Estimates from a network trained on simulations for materials that may not exist (not simulated directly).

MgAl3Cu3Pt (C2221) was studied in ML-r2SCAN, where its lowest plasma frequency equals 4.94 eV.
Within ML-r2SCAN, YZrAl3 (Cmcm) is found to have a lowest plasma frequency of 2.10 eV.
ZrIrPd (Cmcm) was studied in ML-r2SCAN, where its lowest plasma frequency equals 3.71 eV.
Within ML-r2SCAN, monoclinic Y$_{2}$Nb$_{4}$Ga$_{3}$C$_{3}$ (C2/c) is found to have a lowest plasma frequency of 1.93 eV.
Within ML-r2SCAN, hexagonal Yb$_{2}$Ni$_{12}$Sb$_{7}$ (P$\bar{6}$) is found to have a lowest plasma frequency of 1.78 eV.
Within ML-r2SCAN, NdRh2Ge2 (P4/nmm) is found to have a lowest plasma frequency of 2.36 eV.
monoclinic NiCu$_{4}$Zn$_{3}$ (C2/m) was studied in ML-r2SCAN, where its lowest plasma frequency equals 6.35 eV.
orthorhombic V$_{2}$TaSn$_{6}$ (C222) was studied in ML-r2SCAN, where its lowest plasma frequency equals 1.99 eV.